Estimates from a network trained on simulations for materials that may not exist

ML-DFT (r2SCAN) gives CrSi₁₇N₂₄ (Pm) a compression modulus of 235 GPa. ML-DFT (r2SCAN) gives Ba and As on each other's sites in BaCd₂(AsO₄)₂ (R3̄) (charge: 0) an energy required to interchange two atoms on nearby lattice sites of 6.95 eV. ML-r²SCAN on a learned potential's paths gives Mo migration by the vacancy mechanism in Mo3Zn (Pm-3n) (path: the easiest) a diffusion energy barrier of 1.35 eV. ML-r²SCAN+U gives the (010) surface of YZrO4 (C2/c) (from the bulk band edges) an E_vac − E_VBM of 7.39 eV. ML-DFT (r2SCAN) predicts that a-Al₂O₃ with a Ca₃Ti overlayer (remark: a learned potential made the glass; this method failed a lab check) has a metal gate effective work function of 3.29 eV. ML-r²SCAN+rVV10 predicts that BaCdO₂ (2 0 1) (Pnma) has an E_vac − E_VBM of 4.00 eV. ML-DFT (r2SCAN) predicts that Tm₃Sb₅O₁₂ (1 1 0) (I4̄3m) has a surface energy σ of 0.87 J m-2. ML-r²SCAN+rVV10 gives orthorhombic BaPdS₂(110) on HfO₂(011) [Pbca] (remark: this method failed a lab check) a work per unit area to separate the interface into two free surfaces of 0.95 J m-2. ML-hybrid DFT (HSE06) gives Ti₃VMo (C2/m) an estimated energy gap of 0.00 eV. ML-r²SCAN+rVV10 predicts that tetragonal ScVO₄(101) on orthorhombic Sb₂S₃(101) (remark: this method failed a lab check) has a work per unit area to separate the interface into two free surfaces of 0.41 J m-2. ML-r²SCAN+rVV10 gives Al₂TeSe₄ (I4/m) a shear elastic modulus of 23.4 GPa. ML-DFT (r2SCAN) predicts that La₂ZnSnO₆ (0001) (R3̄) (from the bulk band edges) has an E_vac − E_VBM of 5.13 eV. ML-r²SCAN+rVV10 with HSE06 band edges gives a N-on-S substitution (N_S) in CsTmS₂ (R3̄m) (remark: further charges may be stable; 4f levels left out) a (-/0) CTL above the VBM of 0.91 eV. an ML model of the study of a defect (r²SCAN, against HSE06's band edges) predicts that a Pt interstitial defect (Ptᵢ) in InAlSbAs (R3m) (remark: further charges may be stable) has a defect formation energy E_f (E_F at midgap, most favorable chemical potentials) of 2.40 eV. ML-hybrid DFT (HSE06) gives CsKF2 (Cmcm) an estimated energy gap of 7.55 eV. ML-r²SCAN+rVV10 gives glassy SnO₂–Ga₂O₃–GeO₂ (69.1 mol% SnO₂, 21.2 mol% Ga₂O₃, 9.7 mol% GeO₂) (remark: a learned potential made the glass) a tensile modulus of 126 GPa.